We used a machine-learned model to estimate what the named method would give for every value below; these are not calculations or measurements. Some random noise has been added.

The predicted work of separation (relaxed separated slabs minus the joined interface, per unit area, with the impurity on its preferred side) for an interface holding 7.4 atoms of oxygen per square nanometre between Sn(100) and W-terminated WC(0001) (remark: this method has passed no lab check, and failed one on pairs that react), using estimated r2SCAN+rVV10, is about 0.9 J/m².
[estimated hybrid DFT (HSE06)] The association energy for neutral defects (isolated defects minus complex) for a Sr_Si-H_i pair in zinc-blende Si0.5Ge0.5 (F-43m, cubic, alloy with ordered site occupancy) is 2.3 eV.
Estimated hybrid DFT (HSE06) predicts the binding energy of the complex (neutral pair from neutral constituents, positive means attraction) for an interstitial ruthenium atom neighboring an interstitial vanadium atom in zincblende AlAs (F-43m) to be about 1.3 eV.
For the binding energy of the complex (neutral pair from neutral constituents, energy released on pairing) for Ru on Ge's site next to interstitial Zn in zinc-blende SiGe (F-43m, an ordered alloy), the estimated hybrid DFT (HSE06) value is 2.2 eV.
With exchange and correlation described by estimated hybrid DFT (HSE06), the binding energy (positive if they attract) (between neutral defects) for interstitial Cl next to interstitial F in HfSiO4 (I41/amd) is 2.0 eV.
For reference, the estimated r2SCAN+rVV10 work of adhesion (energy per area to part the interface into relaxed surfaces, leaving the impurity where the energy is lower) for an overlayer of Rh(111) on MoN(10-11) with 10.1 atoms of oxygen per square nanometre at the buried interface (remark: this method has passed no lab check, and failed one on pairs that react) is 1.21 J/m².
At the estimated r2SCAN+rVV10 level, the relaxed separation work (lower of the values for leaving the impurity on the film or on the substrate) for Cu(111) on YF3(010) with fluorine at a coverage of 0.70 ML between them (remark: this method failed a lab check: a work of adhesion's change between two substrates) is 0.5 J/m².
At the estimated r2SCAN+rVV10 level, the relaxed interfacial work of separation for Ag(111) deposited over an amount of nitrogen equivalent to 1 ML on Ti-terminated Ti2SC(0001) (remark: this method has passed no lab check, and failed one on pairs that react) is about 0.9 J/m².
Property: segregation energy (negative when the best interface site is more stable than a site inside the semiconductor); system: the tin-on-Si substitution at the plane of contact between Pt3Sn (relaxed from COD 1523555) and Si(001) (remark: an idealized interface); estimated DFT (r2SCAN) value: -0.7 eV.
The estimated DFT (r2SCAN) data give the relaxed work of separation (impurity left on the energetically preferred surface) for the Ni(001)/Pd-terminated PdCoO2(0001) stack with sulfur at an areal density of 10.4 nm^-2 between the layers (remark: not checked against measurements) as 2.5 J/m².
What does estimated hybrid DFT (HSE06) give for the association energy for neutral pair from neutral constituents (energy released on pairing) of the Ag–Ag complex (Ag_Ge–Ag_Si) in zincblende SiGe (F-43m, ordered alloy phase)? 1.1 eV.
Q: What is the estimated hybrid DFT (HSE06) binding energy (positive if they attract) (between neutral defects) for the complex formed by chlorine in an interstitial position and a palladium substitutional in diamond-cubic germanium (Fd-3m, no. 227)? A: 1.1 eV.
Method: estimated DFT (r2SCAN); property: segregation energy (minimum dopant energy over interface sites minus its energy within the semiconductor); structure: Er on Si(001) with antimony substituting for Si at the interface (remark: an idealized interface); value: -1.7 eV.
Next is the Y_Ge–Se_Ge complex in zinc-blende SiGe (ordered alloy), where estimated hybrid DFT (HSE06) puts the pairing energy (energy released on pairing) for neutral defects at about 1.8 eV.
In this work, the binding energy of the complex (neutral pair from neutral constituents, energy cost of separating the pair) for Bi on N's site next to Ta on Al's site in wurtzite AlN (P63mc) at the estimated hybrid DFT (HSE06) level is about -0.1 eV.
